Estimated by a model fitted to DFT

| formula | case | theory | remark | result |
|---|---|---|---|---|
| monoclinic HfO2 | substitutional Sc on the Hf site adjacent to substitutional Cd on the Hf site | ML-HSE06 | shallow levels aren't counted | (-1/0) acceptor level above the valence band 0.86 eV |
| w-AlN | substitutional Y on the Al site adjacent to substitutional P on the N site | surrogate HSE06 | shallow levels aren't counted | (+1/+2) double donor level above the valence band 0.91 eV |